Estimates, from a fitted model

For each compound: ML-estimated E_g [eV]; ML-estimated modulus of elasticity [GPa]; ML-estimated θ_D [kelvin]; ML-estimated heat of formation [eV/atom]; ML-estimated static dielectric constant
YP$_2$H$_9$O$_{11}$ = 7.3 42.1 400 -1.86 5.9
Li$_{0.9}$K$_{0.1}$F = 12.3 94 620 -3.19 8
Ag$_3$SbSe$_3$ = 1.6 18.4 120 -0.18 28
Pr$_3$WO$_6$Cl$_{2.82}$Br$_{0.18}$ = 3.5 120 330 -3.08 18
LaGa$_{0.92}$V$_{0.08}$O$_3$ = 2.7 199 470 -3.08 26
LiSb$_3$F$_{10}$ = 5.2 33.1 230 -2.50 11
MnPdS = 1.2 79 250 -0.68 16
Nd$_4$AlSbSe$_9$ = 1.6 68 230 -1.65 21
Li2SeS2.7O0.3 = 2.3 36.2 280 -0.80 9
SrZn$_3$CdSnS$_7$ = 2.7 62 260 -1.04 11
V$_2$Se$_2$O$_7$ = 2.1 96 390 -1.67 11
P3Br7 = 3.2 14.0 130 -0.42 6.0
Rb4Rh2O5 = 1.5 43.5 210 -1.33 8
Sb$_{0.2}$Bi$_{0.8}$SeI = 1.3 27.6 130 -0.34 44
Ge$_{0.96}$Sc$_{0.04}$O$_{1.9709}$ = 4.9 126 480 -2.01 9
BiOsS = 0.59 200 310 -0.17 30